| Formula | Method | Remark | W<sub>sep</sub> [J/m2] |
|---|---|---|---|
| Pt<sub>2</sub>Si<sub>3</sub>(0001) grown on CdP<sub>2</sub>(100) | ML-r2SCAN+rVV10 | this method failed a lab check | 1.37 |
| TiB(001) grown on CaWO<sub>4</sub>(101), fit 2 | ML-r2SCAN+rVV10 | this method failed a lab check | 1.65 |
| VIr<sub>3</sub>(110) grown on GdTaO<sub>4</sub>(001) | ML-r2SCAN+rVV10 | this method failed a lab check | 2.13 |
| WP<sub>2</sub>(111) grown on Ag<sub>2</sub>ZnSnS<sub>4</sub>(001) | ML-r2SCAN+rVV10 | this method failed a lab check | 0.98 |
| Ta(100) grown on Au(110) | ML-r2SCAN+rVV10 | this method failed a lab check | 4.27 |
| Cmc21 Ge2ON2(100) on Pnma HfSi(110), fit 4 | ML-r2SCAN+rVV10 | this method failed a lab check | 3.30 |
| I41md TaP(001) on Cmce Bi2TeO6(010) | ML-r2SCAN+rVV10 | this method failed a lab check | 4.59 |
| Pm-3m LaB6(111) on F-43m NbRuSb(110) | ML-r2SCAN+rVV10 | this method failed a lab check | 2.07 |
| ferroelectric orthorhombic ZrO<sub>2</sub>(100) grown on SrZnF<sub>4</sub>(101) | ML-r2SCAN+rVV10 | this method failed a lab check | 1.57 |
| Fm-3m BaO(100) on Pnnm RuSb2(101) | ML-r2SCAN+rVV10 | this method failed a lab check | 0.79 |
| Pd(100) grown on Li<sub>3</sub>P(10-10), fit 4 | ML-r2SCAN+rVV10 | this method failed a lab check | 2.06 |
| P63/mmc Mg(0001) on Fm-3m PbPo(100) | ML-r2SCAN+rVV10 | this method failed a lab check | 0.69 |